Rough figures, taken from calculations and perturbed at random.

For Cl on S's site next to interstitial H in 2H-WS2 (P63/mmc), approximate r2SCAN gives the (0/1−) acceptor level above the valence band as 0.98 eV.
Checked the approximate PBE0 (2−/3−) triple acceptor level above the valence band for Si on Al's site next to Ti on Al's site in α-Al2O3 (R-3c) and got 9.0 eV.
The (5+/3+) transition level above the valence band for Cl on O's site next to N on O's site in monoclinic ZrO2 (P21/c) (remark: Cl_O–N_O(+5) may not be converged), according to approximate HSE06, is about 1.64 eV.
If you need the (0/1−) acceptor level above the valence band for the carbon–calcium complex (CN–CaAl) in AlN, approximate HSE06 gives about 1.74 eV.
The approximate PBE0 functional places the (1+/0) donor level above the valence band for the carbon–zirconium complex (CO–ZrAl) in sapphire (Al₂O₃) at about 3.5 eV.
